Q: What does ML-hybrid DFT (HSE06) give for PtO7N2 (P4_2)?
A: The estimated bandgap energy is 2.84 eV.

Q: What does ML-hybrid DFT (HSE06) give for BiSrLiS3 (P2_1/m)?
A: The estimated bandgap energy is 2.55 eV.

Q: What does ML-hybrid DFT (HSE06) give for TlRbB2Cl8 (P-3)?
A: The estimated bandgap energy is 6.31 eV.

Task: estimate the ML-hybrid DFT (HSE06) result for NiRb2C2 (P-3m1).
Answer: estimated bandgap energy 1.66 eV

Q: What does ML-hybrid DFT (HSE06) give for CrTeO3F (P2_1/c)?
A: The estimated bandgap energy is 4.15 eV.

Task: estimate the ML-hybrid DFT (HSE06) result for BiGe2TaO8 (P21).
Answer: estimated bandgap energy 4.89 eV

Q: What does ML-hybrid DFT (HSE06) give for MgB4O7 (Ama2)?
A: The estimated bandgap energy is 8.85 eV.

Q: What does ML-hybrid DFT (HSE06) give for Mn2SeO5H2 (Pnma)?
A: The estimated bandgap energy is 4.45 eV.

Task: estimate the ML-hybrid DFT (HSE06) result for NiSe2 (Pnnm).
Answer: estimated bandgap energy 0.89 eV

Q: What does ML-hybrid DFT (HSE06) give for V5LiCl12 (C2/m)?
A: The estimated bandgap energy is 0.37 eV.

Task: estimate the ML-hybrid DFT (HSE06) result for C16H6F10N2 (P-1).
Answer: estimated bandgap energy 3.53 eV

Q: What does ML-hybrid DFT (HSE06) give for YKSi2Ge3Se11 (P1)?
A: The estimated bandgap energy is 2.64 eV.

Q: What does ML-hybrid DFT (HSE06) give for Hf6RhTh11O48 (Cm)?
A: The estimated bandgap energy is 2.64 eV.

Task: estimate the ML-hybrid DFT (HSE06) result for AlH15C12IN5 (Pnnm).
Answer: estimated bandgap energy 3.74 eV

Q: What does ML-DD-r2SCANH give for C3H5N5 (P2_1/c)?
A: The estimated bandgap energy is 6.56 eV.

Q: What does ML-hybrid DFT (HSE06) give for AgNO2 (C2)?
A: The estimated bandgap energy is 2.89 eV.

Task: estimate the ML-hybrid DFT (HSE06) result for NaRb3K4Te4 (Pm).
Answer: estimated bandgap energy 2.75 eV

Q: What does ML-hybrid DFT (HSE06) give for FTi3C2 (P6_3/mmc)?
A: The estimated bandgap energy is 0.00 eV.

Task: estimate the ML-hybrid DFT (HSE06) result for W15ZnTaUN21 (Cmc2_1).
Answer: estimated bandgap energy 0.06 eV

Q: What does ML-hybrid DFT (HSE06) give for C3H3NO2S2 (P21/c)?
A: The estimated bandgap energy is 3.25 eV.

Task: estimate the ML-hybrid DFT (HSE06) result for GePo2O6 (Aea2).
Answer: estimated bandgap energy 4.00 eV

Task: estimate the ML-hybrid DFT (HSE06) result for Pt6ZrHfK4S12 (R-3m).
Answer: estimated bandgap energy 2.13 eV

Q: What does ML-hybrid DFT (HSE06) give for Mn4Se5S (C2/m)?
A: The estimated bandgap energy is 0.00 eV.

Q: What does ML-hybrid DFT (HSE06) give for Cs2Co3O6 (P21/m)?
A: The estimated bandgap energy is 2.41 eV.

Task: estimate the ML-DD-RSH-CAM with spin-orbit coupling result for Tl3Zr8LaTe2S25 (P-1).
Answer: estimated bandgap energy 1.98 eV

Q: What does ML-hybrid DFT (HSE06) give for Tc2MgO8 (P-3m1)?
A: The estimated bandgap energy is 4.74 eV.

Task: estimate the ML-hybrid DFT (HSE06) result for Na2YO4H4Cl (P4/nmm).
Answer: estimated bandgap energy 5.92 eV

Q: What does ML-evGW0 give for Zn2SeS (Pmmn)?
A: The estimated bandgap energy is 2.84 eV.

Task: estimate the ML-hybrid DFT (HSE06) result for NASICON-type CaHf4P6O24.
Answer: estimated bandgap energy 7.10 eV

Q: What does ML-hybrid DFT (HSE06) give for La2NBr2F (P1)?
A: The estimated bandgap energy is 3.86 eV.

Q: What does ML-hybrid DFT (HSE06) give for W2MgLa2Ba2O12 (R-3)?
A: The estimated bandgap energy is 4.75 eV.

Task: estimate the ML-hybrid DFT (HSE06) result for BaAc2GeO8 (P2/m).
Answer: estimated bandgap energy 4.62 eV